# Values estimated by a neural network

crystal, space group, case, method, ionization potential (IP) [eV]
tetragonal BaLa2FeS5, No. 140, "(001) face, from the bulk band edges", ML-DFT-HSE06, 5.33
monoclinic RaSrZrSe4, No. 11, "(001) face, from the bulk band edges", ML-DFT-HSE06, 4.29
orthorhombic MgZnBeO3, No. 31, "(101) face, from the bulk band edges", ML-DFT-r2SCAN, 6.13
cubic Sr3BiN, No. 221, "(100) face, from the bulk band edges", ML-r2SCAN+rVV10, 2.25